To the reader: each result here is what a machine-learned model estimates the named functional would give, not a calculation or measurement. Some random noise has been added.

ML-estimated HSE06 puts the interstitial trapping energy for the defect in Ge (Fd-3m) made by adding an interstitial S atom to the Sn3V cluster (remark: all defects neutral) at about 2.77 eV.
Based on ML-estimated r2SCAN+rVV10, the relaxed work of adhesion for Co(0001) bonded to SrO-ended cubic perovskite-type SrTiO3(001) with C at 1/4 monolayer coverage in between (remark: this method failed a lab check: a work of adhesion's change between two substrates) is estimated at 1.41 J/m2.
Estimated neutral-pair binding energy for interstitial F as a nearest neighbour of one Co atom in an interstitial position in 4H-SiC (ML-estimated HSE06): 2.48 eV.
We report the ML-estimated r2SCAN+rVV10 relaxed work of separation (impurity left on the energetically preferred surface) for the Ir(111)/rutile-type RuO2(101) boundary decorated with Cl at 5.1 atoms per nm² (remark: this method has passed no lab check, and failed one on pairs that react) as 0.7 J/m2.
Using ML-estimated HSE06, we find that the binding energy for Ba on the Si sublattice and the Fe_i defect in adjacent positions in the SiGe, ordered as zinc blende (the real alloy is random) lattice (remark: all defects neutral) is 2.14 eV.
For TiN(001) on Al-ended Ti2AlC(0001) (211 MAX structure) with S at 1/2 monolayer coverage where the two meet (remark: this method has passed no lab check, and failed one on pairs that react), ML-estimated r2SCAN+rVV10 gives the impurity-modified work of separation as 1.1 J/m².
We consider a pair of adjacent defects in SiGe comprising W occupying one Si site and substitutional Y on the Si site, for which the ML-estimated HSE06 binding energy (drop in energy from two distant neutral defects to one neutral pair) is 1.0 eV.
Note on the Ni(111)/spinel-type MgGa2O4(001) stack with 7.9 atoms/nm² of Cl between the layers (remark: not checked against measurements): work of separation (relaxed separated slabs minus the joined interface, per unit area, with the impurity on its preferred side) with ML-estimated r2SCAN is about 0.2 J/m2.
With exchange and correlation described by ML-estimated HSE06, the defect-pair binding energy (all species neutral, positive for attraction) for the F-on-O substitution adjacent to Li occupying one N site in Si2N2O is about 3.5 eV.
If you need the work of separation after relaxation for RuAl(110) deposited over Cl at 1/3 monolayer coverage on W2C(101) (ζ-Fe2N structure) (remark: not checked against measurements), ML-estimated r2SCAN gives 0.3 J/m2.
In this work, the dopant segregation energy (best interface site relative to the semiconductor interior, negative if the interface is preferred) for P substituting for Si at the Si(111) face beneath a layer of Ni3Ge (remark: an idealized interface) at the ML-estimated r2SCAN level is -0.81 eV.
If you need the interfacial work of separation (both surfaces relaxed, impurity retained by the one that binds it more strongly) for the Ag(111)/delafossite-type PdCoO2(01-12) boundary decorated with Cl at an areal density of 2.3 nm^-2 (remark: not checked against measurements), ML-estimated r2SCAN gives about 0.6 J/m2.
Estimated relaxed work of separation (impurity left on the energetically preferred surface) for a film of Pt(111) on ZnO(11-20) (wurtzite structure) with F at a coverage of 0.85 ML at the interface (remark: this method failed a lab check: a work of adhesion's change between two substrates) (ML-estimated r2SCAN+rVV10): 1.6 J/m2.
For C occupying one Y site and one Mo atom in an interstitial position in adjacent positions in the bixbyite Y2O3 lattice, we find the ML-estimated HSE06 pair binding energy (energy of the isolated neutral defects minus that of the neutral pair) to be 4.98 eV.
